Neural-network predictions for materials that may not exist (not calculations):

compound; symmetry; theory; density [g/cm³]
ZrCdCl6; P31m; ML-r²SCAN+U+rVV10; 3.20